Estimates from a network trained on simulations for materials that may not exist (not simulated directly).

[ML-r²SCAN] PbMg8Hg3S12 [P1], (011) surface: VBM depth below vacuum = 5.95 eV
[ML-r²SCAN] Cd15SnTe16 [I-43m], (110) surface: VBM depth below vacuum = 5.26 eV
[ML-r²SCAN] CaTiN3 [C2/m], (111) surface: VBM depth below vacuum = 3.67 eV
[ML-r²SCAN] Na2GaCoPb12O21 [P1], (1-10) surface: VBM depth below vacuum = 4.88 eV
[ML-r²SCAN] As3O4F [P2/c], (110) surface: VBM depth below vacuum = 6.59 eV
[ML-r²SCAN] Sr3MoO6 [P21/c], (10-2) surface: VBM depth below vacuum = 4.57 eV
[ML-r²SCAN] Cs2LiGaO3 [P213], (110) surface: VBM depth below vacuum = 3.13 eV
[ML-r2SCAN+rVV10] Zn5S4Se [Imm2], (100) surface: VBM depth below vacuum = 6.29 eV
[ML-r2SCAN+rVV10] SrInGaSe4 [I-4], (100) surface: VBM depth below vacuum = 6.23 eV
[ML-r2SCAN+rVV10] Hf2Se5 [C2/m], (101) surface: VBM depth below vacuum = 5.55 eV
[ML-r²SCAN] AlNbO4 [I-4], (100) surface: VBM depth below vacuum = 8.31 eV
[ML-r²SCAN] Na3Tl4BMo2O15 [P21/c], (11-1) surface: VBM depth below vacuum = 6.29 eV
[ML-r²SCAN] Zr2HfO6 [P-62m], (10-10) surface: VBM depth below vacuum = 7.42 eV
[ML-r²SCAN] BeB2C2 [I-42d], (111) surface: VBM depth below vacuum = 4.82 eV
[ML-r²SCAN] YVO4 [I41/a], (100) surface: VBM depth below vacuum = 7.43 eV
[ML-r2SCAN+rVV10] S2O3F2 [P-1], (001) surface: VBM depth below vacuum = 7.74 eV
[ML-r²SCAN] Mg3SeS2 [Cc], (31-1) surface: VBM depth below vacuum = 6.51 eV
[ML-r²SCAN] BaCdSiO4 [Ama2], (100) surface: VBM depth below vacuum = 5.18 eV
[ML-r²SCAN] MgAl2Si3O10 [P-1], (100) surface: VBM depth below vacuum = 7.73 eV
[ML-r²SCAN] BaZn3O4 [Pnma], (211) surface: VBM depth below vacuum = 4.79 eV
[ML-r2SCAN+D4] Sb4As4O11S [P-1], (010) surface: VBM depth below vacuum = 5.63 eV
[ML-r²SCAN] CdZn2Ge3As2P4 [Fdd2], (010) surface: VBM depth below vacuum = 5.38 eV
[ML-r²SCAN] MnHfO4 [P2/c], (010) surface: VBM depth below vacuum = 7.20 eV
[ML-r²SCAN] Si5Bi2O2 [Pnma], (010) surface: VBM depth below vacuum = 4.67 eV
[ML-r2SCAN+U] GeO2 [Pnma], (111) surface: VBM depth below vacuum = 8.34 eV
[ML-r²SCAN] Gd7InMo12O48 [Cm], (010) surface: VBM depth below vacuum = 7.82 eV
[ML-r2SCAN+D4] C4H14Br2N2 [P21/c], (211) surface: VBM depth below vacuum = 6.25 eV
[ML-r²SCAN] Sc2TiO5 [P21/c], (102) surface: VBM depth below vacuum = 6.83 eV
[ML-r²SCAN] NaTaO3 [Pnma], (010) surface: VBM depth below vacuum = 5.43 eV
[ML-r²SCAN] NbTaNi2Sb2 [Pmn21], (010) surface: VBM depth below vacuum = 4.47 eV
[ML-r²SCAN] BiRh3S6 [P-31c], (0001) surface: VBM depth below vacuum = 4.20 eV
[ML-r2SCAN+rVV10] Sc3AlO6 [R-3], (21-31) surface: VBM depth below vacuum = 6.02 eV